Estimates, from a fitted model

Table. ML-estimated c-axis lattice constant [Å].
Zr5H3 [P63/mcm]: 4.629
In4Rh [R-3m]: 11.67
SrTiF6 [R-3m]: 7.85
Zr3As8 [P63/m]: 5.91
Hf3P8 [P63/m]: 4.994
Tb2SnGe2 [P4/mbm]: 5.03
Y26Ru8Au9 [P4/mbm]: 8.18
FeBrO [P4/nmm]: 8.59
Sr3Si4Sb6O26 [P-62m]: 6.46
Dy2InFe2 [P4/mbm]: 4.266
TbAgSn2 [P4/nmm]: 9.32
Al6Au5O15F3 [P63/m]: 7.29
LuSi2Pt5 [I4/mmm]: 8.12
GeNiF6 [R-3]: 13.32
LuAu2 [P6/mmm]: 6.74
Al2O4Pd [I-42d]: 8.03
YV0.95Mn0.05O4 [I41/a]: 11.37
Ca3V2As4O3 [P63]: 11.56
Mo0.09Nb0.91Te2 [R3m]: 17.87
NdAl2Si5 [I4/mmm]: 16.06
Mn1.64Cd1.36TeO6 [R-3]: 10.96
Ga2GeTe [I-42d]: 12.05
Sr0.05Ba0.95Li2Cd2Ge2 [R-3m]: 21.62
LaHgAsO [P4/nmm]: 9.30
Na3Ba3InP4 [P63mc]: 7.43
Zr2Al0.7Cr1.3 [I4/mmm]: 10.22
EuCo4Ni [P6/mmm]: 4.464
Ba2Cl2NiO2 [I4/mmm]: 18.19
Ba0.7Sr1.3CoO2Cl2 [I4/mmm]: 17.39
Nb4F0.14SiSb1.9P0.1 [I4/mcm]: 6.28
HoMn5Si7 [I4/mmm]: 10.64
AuN0.85Sb0.15 [P63mc]: 10.23